Task: estimate the ML-r2SCAN with HSE06's shift result for a-Na–Si–Te (12 at.% Na, 39 at.% Si and 49 at.% Te) (remark: a learned potential made the glass; this method failed a lab check).
Answer: predicted optical band gap E_g from the Tauc plot 1.3 eV

Q: What does ML-r2SCAN give for a Pt3Pd/a-HfO2 stack, interfacial oxygen 4.5 nm⁻² (remark: a learned potential made the glass; this method failed a lab check)?
A: The eWF is 6.0 eV.

Q: What does ML-HSE06 give for AgPd(LiF4)F2 [P1]?
A: The high-frequency relative permittivity is 3.8.

Task: estimate the ML-r2SCAN result for the Pd_Ta + Ta_Pd antisite pair in TaPd3 [I4/mmm] (charge: 0).
Answer: defect formation energy E_form of a closely spaced antisite pair 2.0 eV

Q: What does ML-r2SCAN give for Cu7AuGa8O16 [C2/m]?
A: The bulk modulus B_0 is 167 GPa.

Task: estimate the ML-r2SCAN result for a dilute Al impurity in Sn (tin) [Fd-3m].
Answer: heat of solution ΔH_sol from the pure element 0.4 eV

Q: What does ML-r2SCAN with HSE06 band edges give for the NiP/3C-SiC(110) contact (remark: this method failed a lab check)?
A: The E_c − E_F at the interface is 0.5 eV.

Q: What does ML-RPBE give for Pd2GaSi2(10-10) surface [P6_3/mmc]?
A: The RPBE ΔE_ads(*O) is -0.4 eV.

Q: What does ML-r2SCAN give for Li2Te3(130) surface [Cmc2_1]?
A: The surface energy per unit area is 0.2 J m-2.

Task: estimate the ML-r2SCAN result for Li dissolved in Ag at 700 K.
Answer: grain-boundary segregation free energy ΔG_seg -0.1 eV

Task: estimate the ML-r2SCAN result for Ba3Ca4O7 [R-3m].
Answer: G 51 GPa

Q: What does ML-r2SCAN give for ScEr4Ge4(111) surface [Pnma]?
A: The surface energy per unit area is 1.3 J m-2.

Q: What does ML-r2SCAN+rVV10 give for a-Zn0.52In0.34Mg0.14Ox (remark: a learned potential made the glass)?
A: The mass density is 5.8 g/cm3.

Q: What does ML-r2SCAN give for Ni3Fe(110) surface [Fm-3m]?
A: The work function is 4.7 eV.

Task: estimate the ML-r2SCAN result for PdZn3(111) surface [Pm-3m].
Answer: work function 4.7 eV

Q: What does ML-r2SCAN and r2SCAN+rVV10 give for Ba5Ti2Ag2Te10 [P3m1]?
A: The high-frequency relative permittivity is 10.